Formula; Method; Remark; W_sep [J/m²]
Cu3Au(111) on YF3(001) (β-YF3 structure); ML-r²SCAN+rVV10; this method failed a lab check; 0.59